Predictions of a model fitted to DFT for possibly hypothetical materials.

We ran ML-DFT (r2SCAN) on monoclinic Rh5Co (C2/m) and found that its C44 is 168 GPa.
When tetragonal Ti6V3Ga8Au18 (P4/mmm) is calculated with ML-DFT (r2SCAN), the imaginary dielectric function ε_2 (interband only) at 0.5 eV is 76.
When monoclinic BaSrCo2Ni2F14 (Cc) is calculated with ML-r2SCAN+U and HSE06, the optical polarizability is 22 Å³ per formula unit.
When Na2MnO2 (C2/c) (at 300 K) is calculated with ML-r2SCAN+U, the off-diagonal contribution to lattice thermal conductivity in percent is 11.
We ran ML-DFT (r2SCAN) on rhombohedral Li2SiTeO6 (R3) (temperature: 300 K) and found that its median speed of heat-carrying phonons is 4.5 km/s.
When cubic Mg2FeI6 (Fm-3m) (temperature: 300 K) is calculated with ML-DFT (r2SCAN), the κ_ph is 1.3 W/m·K.
When Pt3As2S2 (C2/m) is calculated with ML-DFT (r2SCAN), the root mean square (RMS) electron velocity on the Fermi surface is 4.9 ×10⁵ m/s.
When La4PNI2 (R3m) is calculated with ML-DFT (r2SCAN), the spectral width of the indefinite-permittivity range is 0.00 eV.
When triclinic H12Pb3C15Cl2O5 (P-1) is calculated with ML-r2SCAN + spin-orbit coupling, the magnitude of the valence-band spin splitting is 0.0 meV.
We ran ML-DFT (r2SCAN) on tetragonal Sc2NiSi2 (P4/mbm) and found that its longitudinal speed of sound is 7.4 km/s.
When monoclinic K2Pt2Ge (C2/c) is calculated with ML-DFT (r2SCAN), the total magnetic moment per atom is 0.00 μ_B/atom.
We ran ML-r2SCAN+U on BaCo(AsO4)2 (R-3) (at 300 K) and found that its frequency at which the normalised accumulated lattice thermal conductivity reaches 90% is 241 cm-1.
We ran ML-r2SCAN+rVV10 on praseodymium(0001) [P6_3/mmc] on a HfW2(111) [Fd-3m] substrate and found that its junction contact potential is -1.8 eV.
We ran ML-DFT (r2SCAN) on orthorhombic Na2PdO3 (Fddd) and found that its electron DOS mass m_de is 3 m₀.
When trigonal Cs2SrCa2NbCdF15 (P3m1) is calculated with ML-DFT (r2SCAN), the energy offset between the first and second valence bands is 0.00 eV.
When Cu2ZrTe3 (C2/m) is calculated with ML-r2SCAN+rVV10, the estimated direct gap E_g^dir is 0.2 eV.
When orthorhombic Ca23ZnHf4O32 (Amm2) (temperature: 300 K) is calculated with ML-DFT (r2SCAN), the lattice thermal diffusivity α_L is 2.2 mm²/s.
When a (101)-oriented surface of orthorhombic LaAsSe (Pnma) is calculated with ML-r2SCAN+rVV10, the estimated energy gap at the surface is 0.3 eV.
We ran ML-r2SCAN+rVV10 on monoclinic ZnIn8Si2Bi8Au2 (C2/m) and found that its L* value is 87.
We ran ML-DFT (r2SCAN) on CuAg2Al (P4/mmm) (remark: probably metallic, and in good metals electrons carry most of the heat) and found that its κ_ph,min is 0.76 W/m·K.
We ran ML-r2SCAN+rVV10 on LaSCl (Pnma) and found that its C66 is 34 GPa.
We ran ML-r2SCAN shifted to the HSE06 gap on hexagonal YCd3P3 (P6_3/mmc) and found that its direct absorption coefficient at 589 nm is 5 per μm.
We ran ML-r2SCAN+rVV10 on barium fluoride (110) [Fm-3m] on a niobium arsenide (001) [I4_1md] substrate, fit 3 and found that its minimum interfacial distance is 2.1 Å.
When monoclinic K2W3Mo (C2/m) is calculated with ML-DFT (r2SCAN), the imaginary dielectric function ε_2 (interband only) at 1.25 eV is 15.